Estimates, from a fitted model

For each compound: ML-estimated cell parameter c [Å]; ML-estimated rigidity [GPa]; ML-estimated bulk modulus K [GPa]; ML-estimated melting point [K]; ML-estimated Debye temperature θ_D [kelvins]
R-3m Tb3Cu2Sb3O14 is 12.24 67 146 1759 429
P3112 Ga0.08Dy0.92Al3Cl12 is 11.63 5.3 10.6 478 168
P63/mmc AgCo0.75Mn0.25O2.058 is 16.95 48.3 156 1452 340
P4/nmm PrTiSb is 10.01 35.2 71 1901 242
I-42d CuGa0.91Zn0.09Se2 is 11.70 29.4 67 1298 265